Estimates, from a fitted model

Columns: ML-estimated coefficient of thermal conductivity [W/(m K)]; ML-estimated average atomic volume [Å³]; ML-estimated Debye temperature θ_D [K]; ML-estimated Young's modulus E [GPa]; ML-estimated highest phonon frequency [cm-1]
Pb<sub>0.53</sub>Sn<sub>0.47</sub>S 0.51 25.1 198 52 255
NbO<sub>0.89</sub>P<sub>0.01</sub>N<sub>0.99</sub> 8.5 10.62 613 330 799
Tm0.9Sc1.1Si2O7 5.7 11.99 584 200 1103
Eu<sub>2</sub>Hf<sub>2</sub>O<sub>7</sub> 2.76 13.28 437 240 733
CsMn<sub>2</sub>S<sub>2</sub> 1.65 25.3 224 41 332
Li<sub>0.33</sub>Rb<sub>0.67</sub>IO<sub>3</sub> 0.72 17.15 224 37 815
Cs<sub>2</sub>GeSe<sub>3</sub> 0.62 37.7 123 16 300
As2Mg2Sm 4.85 23.7 337 100 273